ML-r²SCAN, quasi-harmonic to first order predicts that Ca3MgSn4Pd4 [R-3m, rhombohedral] has a r²SCAN orientation-averaged coefficient of linear thermal expansion at 300 K of 16.0 ppm/°C.
ML-r²SCAN, quasi-harmonic to first order predicts that Ce5Zr3O16 [C222, orthorhombic] has a r²SCAN orientation-averaged coefficient of linear thermal expansion at 300 K of 8.1 ppm/°C.
ML-r²SCAN, quasi-harmonic to first order gives ZnRh2Si [Pmmn] a r²SCAN orientation-averaged coefficient of linear thermal expansion at 300 K of 10.9 ppm/°C.
ML-r²SCAN+rVV10, quasi-harmonic to first order gives MgIn2GeAs4 [I-42m, tetragonal] a r²SCAN orientation-averaged coefficient of linear thermal expansion at 300 K of 5.0 ppm/°C.
ML-r2SCAN gives Bi12RuO20 [P21, monoclinic] an average linear thermal expansivity at T = 300 K of 11.9 ppm/°C.
ML-r2SCAN gives Cu2MnIn [Fm-3m, cubic] an average linear thermal expansivity at T = 300 K of 18.8 ppm/°C.
ML-r²SCAN, quasi-harmonic to first order gives MoB2O6 [P2221, orthorhombic] a r²SCAN orientation-averaged coefficient of linear thermal expansion at 300 K of 14.8 ppm/°C.
ML-r2SCAN gives Y2Al4Fe3Ge7 [P63/mmc, hexagonal] an average linear thermal expansivity at T = 300 K of 11.5 ppm/°C.
ML-r²SCAN, quasi-harmonic to first order predicts that Ho2Zn15InNi8 [P-3m1] has a r²SCAN orientation-averaged coefficient of linear thermal expansion at 300 K of 15.1 ppm/°C.
ML-r²SCAN, quasi-harmonic to first order predicts that Ta3V2Mo [Cmmm, orthorhombic] has a r²SCAN orientation-averaged coefficient of linear thermal expansion at 300 K of 6.6 ppm/°C.
ML-r2SCAN predicts that Sn [P63/mmc, hexagonal] has an average linear thermal expansivity at T = 300 K of 9.5 ppm/°C.
ML-r²SCAN, quasi-harmonic to first order predicts that MnB [Cmcm] has a r²SCAN orientation-averaged coefficient of linear thermal expansion at 300 K of 7.2 ppm/°C.
ML-r²SCAN, quasi-harmonic to first order gives Zr12Ti2Fe4Au5 [P-3m1, trigonal] a r²SCAN orientation-averaged coefficient of linear thermal expansion at 300 K of 8.9 ppm/°C.
ML-r²SCAN, quasi-harmonic to first order gives NiP4F12 [I-43m, cubic] a r²SCAN orientation-averaged coefficient of linear thermal expansion at 300 K of 29.6 ppm/°C.
ML-r2SCAN gives Ti8TaBi2 [P3m1] an average linear thermal expansivity at T = 300 K of 9.6 ppm/°C.
ML-r2SCAN gives Cs2AlTiO3N [R3, rhombohedral] an average linear thermal expansivity at T = 300 K of 11.0 ppm/°C.